Machine-learning estimates, not calculations

Calculations on a tetragonal Ta₂Ni(110)/hexagonal Ho(10-10) junction with estimated r2SCAN+rVV10 yield a work of separation W_sep of 3.88 J m-2.
With estimated r2SCAN+rVV10, we obtain for a rock-salt TmN(100)/trigonal BaMg₂Bi₂(0001) junction a work of separation W_sep of 0.95 J m-2.
Calculations on a tetragonal BaTe₂(100)/trigonal SrMg₂Bi₂(10-11) junction with estimated r2SCAN+rVV10 yield a work of separation W_sep of 0.53 J m-2.
With estimated r2SCAN+rVV10, we obtain for a cubic Mo₃Ge(100)/tetragonal Ta₄N₅(001) junction a work of separation W_sep of 3.37 J m-2.
Calculations on a hexagonal VB₂(10-12)/rhombohedral CuRhO₂(10-11) junction with estimated r2SCAN+rVV10 (remark: this method failed a lab check: work of separation) yield a work of separation W_sep of 3.91 J m-2.
With estimated r2SCAN+rVV10, we obtain for a cuprite Cu₂O(110)/monoclinic Cu₂SiS₃(010) junction a work of separation W_sep of 1.13 J m-2.
With estimated r2SCAN+rVV10, we obtain for a tetragonal V₃B₂(201)/cubic Cu₃NbSe₄(110) junction (remark: this method failed a lab check: work of separation) a work of separation W_sep of 2.29 J m-2.
Calculations on an orthorhombic ZrTe₅(021)/cubic ScPt(110) junction with estimated r2SCAN+rVV10 yield a work of separation W_sep of 1.56 J m-2.
Calculations on a cubic CoSi(111)/hexagonal HfB₂(0001) junction with estimated r2SCAN+rVV10 yield a work of separation W_sep of 5.37 J m-2.
Calculations on a tetragonal Ta₂Ni(211)/orthorhombic NiGe(101) junction with estimated r2SCAN+rVV10 yield a work of separation W_sep of 4.47 J m-2.
Calculations on Fm-3m Au(110) on P63mc CdS(0001)A with estimated r2SCAN+rVV10 (remark: this method failed a lab check: work of separation) yield a work of separation W_sep of 1.31 J m-2.
Calculations on a tetragonal PbClF(001)/chalcopyrite MgGeP₂(001) junction with estimated r2SCAN+rVV10 yield a work of separation W_sep of 0.57 J m-2.
With estimated r2SCAN+rVV10, we obtain for an orthorhombic Ca₂Si(100)/cubic CdTe(100) junction a work of separation W_sep of 1.12 J m-2.
With estimated r2SCAN+rVV10, we obtain for Hf(0001) on NbSi2(0001) (C40 structure) (remark: this method has passed no lab check, and failed one on pairs that react) a work of separation W_sep of 4.29 J m-2.
With estimated r2SCAN+rVV10, we obtain for a cubic Fe(110)/trigonal Ag₂F(10-10) junction a work of separation W_sep of 2.17 J m-2.
With estimated r2SCAN+rVV10, we obtain for I4/mmm NbPd3(112) on P6/mmm HfB2(0001) a work of separation W_sep of 5.05 J m-2.
With estimated r2SCAN+rVV10, we obtain for a trigonal Sb₂Te(0001)/CsCl-type ThTe(110) junction a work of separation W_sep of 1.03 J m-2.
Calculations on Im-3m V(111) on P63/mmc Mg(0001) with estimated r2SCAN+rVV10 yield a work of separation W_sep of 2.45 J m-2.
Calculations on a cubic ZrRu(111)/orthorhombic CaTiO₃(010) junction with estimated r2SCAN+rVV10 (remark: this method failed a lab check: work of separation) yield a work of separation W_sep of 2.44 J m-2.
Calculations on Pm-3m VTc(111) on Pbca HfO2(010) with estimated r2SCAN+rVV10 (remark: this method failed a lab check: work of separation) yield a work of separation W_sep of 2.59 J m-2.
Calculations on Fm-3m Au(110) on P-3m1 La2O2Se(0001) with estimated r2SCAN+rVV10 (remark: this method failed a lab check: work of separation) yield a work of separation W_sep of 0.89 J m-2.
Calculations on a hexagonal WN(10-10)/monoclinic Co₂Al₉(011) junction with estimated r2SCAN+rVV10 yield a work of separation W_sep of 2 J m-2.
With estimated r2SCAN+rVV10, we obtain for F-43m CdTe(111)A on I4122 CdAs2(100) a work of separation W_sep of 0.75 J m-2.
With estimated r2SCAN+rVV10, we obtain for an orthorhombic ScSi(010)/TiSi2-type RuAl₂(001) junction (remark: this method failed a lab check: work of separation) a work of separation W_sep of 2.41 J m-2.